Estimates for ideal, clean interfaces

- film of NdMg₂ (111) on TbMg (110): ML-r2SCAN+rVV10 interface separation energy 1.6 J/m^2
- film of Cu₂CdSiTe₄ (001) on SrHBr (001): ML-r2SCAN+rVV10 interface separation energy 0.3 J/m^2
- film of SrMg (110) on Fe (100): ML-r2SCAN+rVV10 interface separation energy 2 J/m^2
- Pnma Sb2Se3(100) on P4/nmm ThOS(001): ML-r2SCAN+rVV10 interface separation energy 0.4 J/m^2
- I4/mmm TiH2(101) on Fm-3m PbS(111): ML-r2SCAN+rVV10 (remark: this method failed a lab check: work of separation) interface separation energy 0.5 J/m^2
- W (110)/Pt-ended PtCoO₂ (0001) interface: ML-r2SCAN+rVV10 (remark: this method has passed no lab check, and failed one on pairs that react) work of interfacial separation per unit area 6.9 J/m^2
- film of YGa₂ (0001) on BeTe (111)A: ML-r2SCAN+rVV10 (remark: this method failed a lab check: work of separation) interface separation energy 2.3 J/m^2
- film of Te₃SeO₈ (001) on Se (101̄0): ML-r2SCAN+rVV10 interface separation energy 0.2 J/m^2
- film of Nb (111) on ZrRu (100): ML-r2SCAN+rVV10 interface separation energy 5.1 J/m^2
- film of Cu₁₅Si₄ (110) on Nb₂AlC (101̄0): ML-r2SCAN+rVV10 interface separation energy 2.8 J/m^2
- Fd-3m YIr2(110) on Fm-3m YB12(110): ML-r2SCAN+rVV10 interface separation energy 5.3 J/m^2
- film of Co₂Si (001) on ScRh₃ (111): ML-r2SCAN+rVV10 interface separation energy 4.3 J/m^2
- film of AlInP₂ (112) [zincblende (110)] on Ga₂Se₃ (010): ML-r2SCAN+rVV10 interface separation energy 1.4 J/m^2
- Pm-3m NdCd(100) on Pbam Bi2Al4O9(010): ML-r2SCAN+rVV10 (remark: this method failed a lab check: work of separation) interface separation energy 2.5 J/m^2
- Sb (0001)/TiAl-ended Ti₃AlN (001) interface: ML-r2SCAN+rVV10 (remark: this method has passed no lab check, and failed one on pairs that react) work of interfacial separation per unit area 1.6 J/m^2
- film of Th (100) on TbMg (100): ML-r2SCAN+rVV10 interface separation energy 2 J/m^2